Estimates, from a fitted model

Columns: ML-estimated smallest direct gap [eV]; ML-estimated Debye temperature Θ_D [K]; ML-estimated melting temperature [K]; ML-estimated elastic modulus [GPa]
Cd$_{0.99}$Cu$_{0.01}$S: 2.4 217 1655 47.5
Pb$_{0.79}$Ba$_{0.21}$S: 1.6 198 1330 64
Pd$_3$Tl$_2$Se$_9$O$_{24}$: 2.4 216 730 36.9
CuHoBaS$_3$: 2.5 272 1614 82